Surrogate-model predictions for materials that may not exist (not first-principles results).

cubic zinc (Zn) in Fm-3m, dilute Cu impurity by ML-r2SCAN -> heat of solution from its element 0.06 eV
a-Ta$_2$O$_5$-SiO$_2$-Al$_2$O$_3$-B$_2$O$_3$ (molar ratio 36:40:19.2:4.8) by ML-r²SCAN with HSE06's shift (remark: a learned potential made the glass; this method failed a lab check) -> predicted Tauc gap 4.99 eV
trigonal N$_2$O$_3$Si$_3$ in P31m by ML-r2SCAN -> electronic permittivity 2.90
orthorhombic As$_2$In$_6$N$_3$Rb$_5$S$_9$ in C222$_1$ by ML-r²SCAN+rVV10 -> energy of formation -0.78 eV per atom
monoclinic Hg$_5$La$_8$PdSrZn$_5$ in C2 by ML-r2SCAN -> predicted band gap 0.00 eV
NiSeO3 in C2/m by ML-HSE06 -> predicted band gap 4.16 eV
NbSTi in Pmmn, (101) surface by ML-r²SCAN+rVV10 -> work function 3.85 eV
orthorhombic FeGaTi(001) surface in Pnma by ML-r2SCAN -> work function 4.12 eV
Sc(IO3)(SeO4) in P1, (2-21) surface, from the bulk band edges by ML-r2SCAN -> ionization potential 8.05 eV
orthorhombic GaMn$_2$O$_7$Sr$_2$Y in Ima2 by ML-r²SCAN+U -> energy of formation -2.74 eV per atom
triclinic Gd$_3$H$_2$N$_{14}$S$_2$Si$_{10}$ in P-1 by ML-r²SCAN+rVV10 -> predicted band gap 1.29 eV
Co2TiGe in Fm-3m by ML-r2SCAN -> plasma frequency 2.95 eV
K2Pt3SnS6 in R-3m, temperature: 300 by ML-r2SCAN -> mean lattice thermal conductivity with one isotope of each element at 300 K by the Boltzmann equation in r2SCAN 2.20 W/(m K)
tetragonal ordered Al$_{0.5}$Ga$_{0.5}$(210) surface in P4/mmm by ML-r²SCAN+rVV10 -> surface energy 0.90 J/m²
triclinic KN$_7$Sc$_5$TaZr(01-2) surface in P1 by ML-r2SCAN -> adsorption energy of CO by r2SCAN -1.89 eV
a-CaO-Y$_2$O$_3$ (molar ratio 88.9:11.1) by ML-r²SCAN with HSE06's shift (remark: a learned potential made the glass; this method failed a lab check) -> predicted Tauc gap 4.50 eV
film of crystalline TaAl on a-ZrO$_2$ by ML-r2SCAN (remark: a learned potential made the glass; this method failed a lab check) -> effective work function 3.73 eV
TiCu/InAlP$_2$(001) Schottky junction by ML-r²SCAN with HSE06 band edges (remark: this method failed a lab check) -> electron barrier 0.96 eV
TeS2 in P4/ncc, neutral Te vacancy, Te-rich by ML-r²SCAN+U -> defect formation energy 1.18 eV
Zr$_{64}$Ga$_{36}$ metallic glass by ML-r2SCAN (remark: a learned potential made the glass) -> formation energy -0.34 eV/atom
rhombohedral strontium titanate (SrTiO$_3$) in R-3 by ML-r²SCANh -> electronic permittivity 4.02
orthorhombic As$_4$Ca$_5$ in Cmce by ML-r²SCAN+rVV10 -> hole mass 0.59 m_e
cubic MoN$_4$Sc$_3$(111) surface in Pm-3m by ML-r2SCAN -> surface energy 2.46 J/m²
Bi2OBr4 in P21 by ML-r²SCAN+rVV10 -> energy of formation -0.99 eV per atom
amorphous Nb74Zr26 oxide by ML-r²SCAN+rVV10 (remark: a learned potential made the glass) -> density 4.57 g/cm³
cubic cadmium selenide (CdSe) in F-43m, point defect As$_\text{Se}$, optimal growth conditions for forming the defect by ML-r²SCAN+rVV10 with HSE06 band edges (remark: further charges may be stable) -> formation energy with Fermi level in mid gap 0.95 eV
monoclinic Er$_2$Ga$_2$Li$_2$O$_{10}$Te(010) surface in P2$_1$/c by ML-r2SCAN (remark: 4f levels left out) -> ionization potential 6.54 eV
La$_x$Bi$_{1-x}$ScO$_3$ (x = 0.5)/KTaO$_3$, coherently strained to (001)-oriented KSbO$_3$ by an ML model of a dielectric-dependent hybrid + spin-orbit coupling (remark: this method failed a lab check) -> electron barrier from the first layer into the second -1.06 eV
cubic CdS(110)/hexagonal CdSe(10-10) interface by ML-r²SCAN+rVV10 with HSE06 band edges -> valence offset (film less substrate) -0.42 eV
a-Cu$_{58}$Se$_{23}$Te$_{13}$Sb$_6$ by ML-r²SCAN with HSE06's shift (remark: a learned potential made the glass; this method failed a lab check) -> predicted Tauc gap 1.46 eV
a-S$_{50}$Ge$_{21}$Te$_{17}$Ga$_{12}$ by ML-r²SCAN+D3 (remark: a learned potential made the glass) -> predicted gap without tail states 1.55 eV
monoclinic CoF$_6$SrZn(100) surface in C2, from the bulk band edges by ML-r²SCAN+U -> ionization potential 6.77 eV